Estimates, from a fitted model

Columns: ML-estimated formation enthalpy [eV/at.]; ML-estimated thermal conductivity [W m⁻¹ K⁻¹]; ML-estimated Debye temperature [K]; ML-estimated mean atomic volume [Å³]
Er3BC2I2 is -0.99 7.3 236 20.5
ScMnGa5 is -0.37 28 362 16.43
NiH2SeO5 is -1.04 3.1 403 10.27
ZrK4SO6 is -2.40 1.2 338 16.98
Rb2TiW3O12 is -2.46 1.4 322 14.71
Gd2Sn is -0.76 3.5 215 29.0
NdSeCl (P4/nmm) is -2.38 1.6 262 24.3
rhenium(V) bromide is -0.42 1.2 116 30.2
BaNb2Cr2O9 is -2.82 1.9 479 12.36
Li15.67Pd0.75Si4 is -0.28 3.3 488 15.38
titanium diphosphide is -0.88 13 641 14.40
PPd is -0.49 18 295 15.45
Cs2KSmCr3Br15 is -1.52 0.47 132 32.7
KSnBS4 is -0.79 1.3 210 24.4
Ba7MoP4O20 is -3.08 2.0 333 15.72
Na2PdF6 (Fm-3m) is -2.22 2.0 299 13.14
Sc5H8 is -0.69 38 669 10.15
ZrSb is -0.90 10 300 23.9
As2Se3O12 is -1.03 4.1 328 13.74
LuClS (R-3m) is -2.43 4.1 208 25.3
sphalerite-type cuprous fluoride is -1.19 2.1 225 13.46
Rh3Zn4 is -0.42 61 353 13.95
Rb2Na3Tb3MnCl16 is -2.32 0.9 205 27.4
SmBe5 is -0.15 31 624 12.18